La3Al2GaO9 (space group P-3m1) by ML-r2SCAN+U -> Debye velocity 4.85 km/s
Sn5TeS4 (space group I4/mcm) by ML-r2SCAN+rVV10 -> Debye velocity 2.53 km/s
C3H6CuO7As (space group P-1, No. 2) by ML-r2SCAN+rVV10 -> Debye velocity 2.54 km/s
BaMg2Zn5SnIr (space group Imm2, No. 44) by ML-r2SCAN -> Debye velocity 2.28 km/s